Estimates from a network trained on simulations for materials that may not exist.

When Ce2InNb2(301) surface (#127) is calculated with ML-r2SCAN meta-GGA, the work function Φ is 3.20 eV. We ran ML-r2SCAN+U on BaLa2MnO5 (#140) (remark: without LO-TO splitting) and found that its top zone-centre optical mode is 626 cm-1. We ran ML-r2SCAN on a learned potential's paths on Ni vacancy migration in Ru2Ni3 (#139) (path: the easiest) and found that its activation barrier for hopping is 1.19 eV. We ran ML-r2SCAN meta-GGA on the Hf impurity in Rh at T = 800 K and found that its free energy of solute segregation to grain boundaries is -0.33 eV. We ran ML-r2SCAN meta-GGA on TiTa4W4Sn (#160) and found that its intraband plasma frequency is 3.36 eV. We ran ML-r2SCAN with HSE06's shift on amorphous As31Te51Se18 (remark: a learned potential made the glass; this method failed a lab check) and found that its predicted band gap energy by the Tauc method is 0.80 eV. We ran ML-r2SCAN meta-GGA on BeSe (F-43m) and found that its m_e* is 0.36 m₀. When In0.375Al0.5Ga0.125N/Al0.625In0.375N on a (0001) Al0.4375Ga0.5625N substrate is calculated with ML-HSE06+SOC (remark: this method failed a lab check), the valence-band edge of In0.375Al0.5Ga0.125N above that of In0.375Al0.625N is 0.09 eV. When Ba2PoO4 (#55) is calculated with ML-HSE06 hybrid DFT, the high-frequency dielectric constant is 4.34. We ran ML-r2SCAN meta-GGA on amorphous Cu55Si45 oxynitride with 21% N (remark: a learned potential made the glass) and found that its E_form is -1.99 eV atom⁻¹. We ran ML-HSE06 hybrid DFT on Cu8GeS6 (#33) and found that its high-frequency dielectric constant is 7.97. We ran ML-r2SCAN+rVV10 on CaIn2Se4 (#70) and found that its m_e* is 0.28 m₀.